Q: What does ML-HSEsol give for SrMg8Zn23Se32 (space group P-42m, No. 111)?
A: The predicted band gap is 2.54 eV.

Q: What does ML-HSE06 give for TaZn3Cd3Hg6HSe14 (space group I-42m, No. 121)?
A: The predicted band gap is 0.94 eV.

Q: What does ML-HSE06 give for Cs2Y2SeS3 (space group P3m1, No. 156)?
A: The predicted band gap is 2.77 eV.

Task: estimate the ML-HSE06 result for K3NpO4 (space group I4/mmm, No. 139).
Answer: predicted band gap 3.19 eV

Q: What does ML-GW (G0W0 from r2SCAN) give for FeInCl6 (space group R-3)?
A: The predicted band gap is 3.15 eV.

Task: estimate the ML-HSE06 result for Ba5GeTe6 (space group C2/m, No. 12).
Answer: predicted band gap 2.47 eV

Q: What does ML-HSE06 give for Cs2NaAs3O9 (space group R3, No. 146)?
A: The predicted band gap is 5.34 eV.

Task: estimate the ML-HSE06 result for Ga2UN4 (space group Pbam).
Answer: predicted band gap 2.33 eV

Q: What does an ML model of an optimally tuned hybrid with spin-orbit coupling give for Cs2KGa3S6O24 (space group I-4, No. 82)?
A: The predicted band gap is 9.22 eV.

Task: estimate the ML-HSE06 result for Cu16Ga15TaSe24S8 (space group P1).
Answer: predicted band gap 1.26 eV

Task: estimate the ML-DD-RSH-CAM with spin-orbit coupling result for LiYP2O7 (space group P21/m, No. 11).
Answer: predicted band gap 10.28 eV

Q: What does ML-DD-r2SCANH with spin-orbit coupling give for Cd3In2P2Se2S (space group Cm, No. 8)?
A: The predicted band gap is 1.58 eV.